Estimates for ideal, clean interfaces

KErTe2(10-14) (R-3m)/AlAs(110) (F-43m) / ML-r2SCAN+rVV10 / ideal work of separation (W_sep): 0.5 J m-2
Pm-3m BaNbO3(100) on R-3m CuRhO2(10-14) / ML-r2SCAN+rVV10 (remark: this method failed a lab check: work of separation) / ideal work of separation (W_sep): 2.74 J m-2
R-3m SnSb2Te4(0001) on P-3m1 CaZn2As2(0001) / ML-r2SCAN+rVV10 / ideal work of separation (W_sep): 0.48 J m-2
I4/m Nb4N5(001) on Fm-3m Au(111) / ML-r2SCAN+rVV10 / ideal work of separation (W_sep): 1.71 J m-2
Pnnm PtGe2(010) on Fm-3m Yb(111) / ML-r2SCAN+rVV10 / ideal work of separation (W_sep): 2.42 J m-2
ZrC(100) (Fm-3m)/LaFeO3(100) (Pnma) / ML-r2SCAN+rVV10 (remark: this method failed a lab check: work of separation) / ideal work of separation (W_sep): 1.27 J m-2
Pnnm Pd2B(010) on R-3m NaScO2(0001) / ML-r2SCAN+rVV10 (remark: this method failed a lab check: work of separation) / ideal work of separation (W_sep): 0.63 J m-2
Pm-3m FeCo(110) on I4/mmm In(110) / ML-r2SCAN+rVV10 / ideal work of separation (W_sep): 2.51 J m-2
Pm-3m Ni3Si(111) on Pnma ThSe2(101) / ML-r2SCAN+rVV10 (remark: this method failed a lab check: work of separation) / ideal work of separation (W_sep): 1.69 J m-2
SrTiO3(100) (Pm-3m)/FeP2(101) (Pnnm) / ML-r2SCAN+rVV10 / ideal work of separation (W_sep): 1.9 J m-2
Fe4N(110) (Pm-3m)/W(100) (Im-3m) / ML-r2SCAN+rVV10 / ideal work of separation (W_sep): 5.15 J m-2
SnO(001) (P4/nmm)/CuBr(100) (F-43m) / ML-r2SCAN+rVV10 / ideal work of separation (W_sep): 0.63 J m-2
Ni(111) bonded to InTaO4(−111) / ML-r2SCAN+rVV10 (remark: this method failed a lab check: a work of adhesion's change between two substrates) / separation work: 1.53 J m-2
Ibam Ti6Ge5(110) on I4/mmm In(001) / ML-r2SCAN+rVV10 / ideal work of separation (W_sep): 2 J m-2
Ca(001) bonded to Al-ended Ta2AlC(0001) / ML-r2SCAN+rVV10 (remark: this method has passed no lab check, and failed one on pairs that react) / separation work: 1.83 J m-2
Li(110) on VN(110) (rock salt structure) / ML-r2SCAN+rVV10 (remark: this method has passed no lab check, and failed one on pairs that react) / separation work: 2.48 J m-2